W3Ge2N2 (C2/m, #12)
functional: ML-r2SCAN+rVV10
vF,rms: 4.3 ×10⁵ m/s